# Neural-network predictions for known or invented materials

Within ML-DFT-r2SCAN, ZrAu6Ag [P4/mmm] is found to have a universal anisotropy index of 1.0.
Within ML-r2SCAN+rVV10, amorphous Lu-Zr-Ba-O-N (cation ratio Lu:Zr:Ba = 61:24:15, N/(N+O) = 0.05) (remark: a learned potential made the glass) is found to have a mean coordination of the cations of 6.0.
Tm3Ni7B2 [P6_3/mmc] was studied in ML-DFT-r2SCAN, where its elastic constant (C13) equals 99 GPa.
Within ML-DFT-r2SCAN, LaMn2Si3 [Cmcm] is found to have a density of 5.6 g/cm³.